At the ML-r2SCAN+rVV10 level, bilayer TaSe2I2 (remark: this method failed a lab check) shows an interlayer separation energy of 0.233 J m-2.

According to ML-r2SCAN+rVV10, the ScI3 bilayer (remark: this method failed a lab check) has an interlayer separation energy of 0.188 J m-2.

According to ML-r2SCAN+rVV10, bilayer Lu2CCl2 (remark: this method failed a lab check) has an interlayer separation energy of 0.236 J m-2.

According to ML-r2SCAN+rVV10, the CrSe2 bilayer (remark: this method failed a lab check) has an interlayer separation energy of 0.441 J m-2.

At the ML-r2SCAN+rVV10 level, the PbBi2I4 bilayer (remark: this method failed a lab check) shows an interlayer separation energy of 0.205 J m-2.

According to ML-r2SCAN+rVV10, bilayer SbAsO3 (remark: this method failed a lab check) has an interlayer separation energy of 0.358 J m-2.

At the ML-r2SCAN+rVV10 level, the CaNi2O4 bilayer (remark: this method failed a lab check) shows an interlayer separation energy of 0.443 J m-2.

At the ML-r2SCAN+rVV10 level, the AlTe bilayer (remark: this method failed a lab check) shows an interlayer separation energy of 0.215 J m-2.

According to ML-r2SCAN+rVV10, bilayer PtC2N2S2 (remark: this method failed a lab check) has an interlayer separation energy of 0.231 J m-2.

At the ML-r2SCAN+rVV10 level, the TaFeTe3 bilayer (remark: this method failed a lab check) shows an interlayer separation energy of 0.334 J m-2.

According to ML-r2SCAN+rVV10, the MnCl2O8 bilayer (remark: this method failed a lab check) has an interlayer separation energy of 0.209 J m-2.

At the ML-r2SCAN+rVV10 level, the SnBi2Te4 bilayer (remark: this method failed a lab check) shows an interlayer separation energy of 0.310 J m-2.

At the ML-r2SCAN+rVV10 level, the SnBi2Se4 bilayer (remark: this method failed a lab check) shows an interlayer separation energy of 0.297 J m-2.

According to ML-r2SCAN+rVV10, the Mg2Tl2Se5 bilayer (remark: this method failed a lab check) has an interlayer separation energy of 0.284 J m-2.

According to ML-r2SCAN+rVV10, the NaNH3I bilayer (remark: this method failed a lab check) has an interlayer separation energy of 0.280 J m-2.

According to ML-r2SCAN+rVV10, the MnCl2 bilayer (remark: this method failed a lab check) has an interlayer separation energy of 0.188 J m-2.

According to ML-r2SCAN+rVV10, the Ni2Te5 bilayer (remark: this method failed a lab check) has an interlayer separation energy of 0.595 J m-2.

At the ML-r2SCAN+rVV10 level, the W5As2S4 bilayer (remark: this method failed a lab check) shows an interlayer separation energy of 0.385 J m-2.

According to ML-r2SCAN+rVV10, the MnSb2Te4 bilayer (remark: this method failed a lab check) has an interlayer separation energy of 0.314 J m-2.

According to ML-r2SCAN+rVV10, the TaNiTe3 bilayer (remark: this method failed a lab check) has an interlayer separation energy of 0.351 J m-2.

At the ML-r2SCAN+rVV10 level, the TiNbTe4 bilayer (remark: this method failed a lab check) shows an interlayer separation energy of 0.371 J m-2.

At the ML-r2SCAN+rVV10 level, the Nb2AgS4 bilayer (remark: this method failed a lab check) shows an interlayer separation energy of 0.406 J m-2.

At the ML-r2SCAN+rVV10 level, the PbAs2Te4 bilayer (remark: this method failed a lab check) shows an interlayer separation energy of 0.342 J m-2.

According to ML-r2SCAN+rVV10, the PbAs2Se4 bilayer (remark: this method failed a lab check) has an interlayer separation energy of 0.323 J m-2.

At the ML-r2SCAN+rVV10 level, the CaBeP2Te6 bilayer (remark: this method failed a lab check) shows an interlayer separation energy of 0.261 J m-2.

According to ML-r2SCAN+rVV10, bilayer CdInS3 (remark: this method failed a lab check) has an interlayer separation energy of 0.339 J m-2.

According to ML-r2SCAN+rVV10, the TaFe2Br2 bilayer (remark: this method failed a lab check) has an interlayer separation energy of 0.294 J m-2.

According to ML-r2SCAN+rVV10, the RhSeCl bilayer (remark: this method failed a lab check) has an interlayer separation energy of 0.276 J m-2.

At the ML-r2SCAN+rVV10 level, the LaCl(OH)2 bilayer (remark: this method failed a lab check) shows an interlayer separation energy of 0.666 J m-2.

At the ML-r2SCAN+rVV10 level, the AlGeSe3 bilayer (remark: this method failed a lab check) shows an interlayer separation energy of 0.249 J m-2.

According to ML-r2SCAN+rVV10, the LiBiO2 bilayer (remark: this method failed a lab check) has an interlayer separation energy of 0.352 J m-2.

At the ML-r2SCAN+rVV10 level, the YSe3 bilayer (remark: this method failed a lab check) shows an interlayer separation energy of 0.372 J m-2.